Machine-learning estimates, not calculations

## GaSb, Pt in interstitial configuration, q = +1, zinc-blende
estimated r2SCAN results
long-range migration barrier: 0.42 eV

## GeO2 [P42/mnm], migration of interstitial calcium, rutile, charge +2
ML-r2SCAN results
diffusion barrier: 0.41 eV

## GaN [P63mc], niobium migration by the interstitial mechanism, wurtzite, charge +2
estimated HSE06 results
migration barrier: 1.67 eV

## polar orthorhombic HfO2, Ti_i^+3
surrogate r2SCAN results
rate-limiting migration barrier: 2.61 eV

## Al2O3 [C2/m], Ta on Al moving with a neighbouring V_Al, q = -1, θ-phase
estimated HSE06 results
migration barrier: 2.84 eV

## fcc Pt, Re_Pt bound to a nearest-neighbour Pt vacancy
ML-estimated r2SCAN results
migration barrier: 1.6 eV

## hcp Ru, substitutional Al on the Ru sublattice diffusing with a Ru vacancy
ML-predicted r2SCAN results
migration barrier: 2.1 eV

## Si [Fd-3m], Cr(i) carrying total charge +3, diamond-cubic
surrogate r2SCAN results
migration barrier: 1.33 eV

## zinc-blende BAs, Zr on interstitial sites, q = +2
estimated HSE06 results
migration barrier: 2.5 eV

## BeO, Fe_Be with a neighbouring V_Be in the -2 charge state, wurtzite
estimated r2SCAN results
hopping barrier for long-range diffusion: 2.48 eV

## Cu [Fm-3m], As migration by the vacancy mechanism, fcc, on Cu's site, paired with a vacancy of Cu
ML-r2SCAN results
activation energy for migration: 0.88 eV

## BN, mobile interstitial Co [0], hexagonal
ML-estimated HSE06 results
diffusion barrier: 0.13 eV